hexagonal Ti₆Sn₂Se (P6̄2m, #189)
functional: ML-DFT (r2SCAN)
bandgap calculated with spin–orbit coupling (SOC): 0.00 eV

tetragonal Zn₇TlInGe₇P₁₆ (P4̄, #81)
functional: ML-hybrid DFT (HSE06)
D_calc: 4.47 g/cm^3

ZrRh2Pt5 (Fmmm)
functional: ML-DFT (r2SCAN)
spectral reflectance R(λ) at 650 nm: 67.0 %

trigonal Al₂MoF₉ (P3̄m1, #164)
functional: ML-r2SCAN+U+rVV10
effective hole mass for density of states calculations: 12.6 mₑ

trigonal Zn₄Cd₈Hg₃Te₁₅ (P3m1, #156)
functional: ML-r2SCAN shifted to the HSE06 gap + SOC
Δn at 589 nm: 0.090

K2ZrPoSe2 (Cmcm)
functional: ML-r2SCAN+rVV10
electron effective mass along the c axis: 0.254 mₑ

tetragonal LiRbO (I4/mmm, #139)
functional: ML-r2SCAN + SOC
spin-splitting strength α in the conduction band: 0.0000 eV Å

rhombohedral KLaTe₂ (R3̄m, #166)
functional: ML-r2SCAN+rVV10 shifted to the HSE06 gap
ordinary refractive index at 589 nm: 2.78

triclinic N₉H₄OF₄ (P1, #1)
functional: ML-r2SCAN+rVV10 shifted to the HSE06 gap
Abbe no.: 18.1

NiMoO4 (C2/m)
functional: ML-r2SCAN+U
maximum phonon frequency: 1013 cm⁻¹

orthorhombic BaSr₂LiCoNi₃O₉ (Pna2₁, #33)
functional: ML-hybrid DFT (HSE06)
birefringence δ: 0.254

tetragonal GaYSc₂ (P4/mmm, #123)
functional: ML-DFT (r2SCAN)
Im ε_inter at ħω = 1.25 eV: 30.3